Estimates, from a fitted model

Columns: ML-estimated C11 [GPa]; ML-estimated mean atomic volume [Å³]; ML-estimated melting temperature [kelvin]
RbAuIF9 is 23.3 16.40 470
Sr2Ru17 is 346 15.41 2000
Pt3O is 317 13.77 1400
Mn2.43Fe0.47Ca0.114Sr0.006As1.98Ge3O12 is 133 13.29 1200
Ca2TiSnO6 is 294 11.72 2200
CaC2I3Cl is 27.3 30.5 670
HfGa0.2N is 442 12.30 2600
Cu2.43Fe0.47Ca0.12Al1.9Ga0.08Si3O12 is 309 9.94 1600
Cu2.9492Al0.9088Be0.1207Te0.0213 [No. 225] is 151 12.43 1200
Fe1.9Ge1.1O4 is 227 10.69 1600
Ba2Sr11H2O14 is 139 16.75 1900
Zn0.3Mg1.7Si is 123 20.6 1200
Eu2Ge2O7 is 209 13.47 1800
SrZn(CO3)2 is 181 11.41 1300
NbGdCo [Im-3m] is 146 19.15 1300
lutetium(III) telluride (Lu2Te3) is 72 32.6 1800
Na3Bi2O9F13 is 34.1 14.52 430
Hf0.95Y0.05Se1.909 is 122 25.0 1700
K0.94Pt0.06 is 5.5 69.2 410
TlZnF3 is 127 14.24 940
Cs3Al2Bi2Br15 is 19.4 37.1 650
K3InCo2I3Br9 is 21.5 34.3 610
Mo3Sb2.51Te4.49 is 122 24.6 1400
LiGdH4 is 110 9.78 1100
Zn2Sn is 81 20.9 600
IrC [Fm-3m] is 605 10.41 1800
CaZn(CO3)2 is 207 10.60 1200
Y2Hf2Se7 [No. 227] is 111 24.9 1700
Sb2Ba2O7 is 228 14.68 1800
NiRhV is 321 12.58 1600
TmSr is 30.8 41.1 1200
La0.88Ho0.12 is 44.0 36.3 1200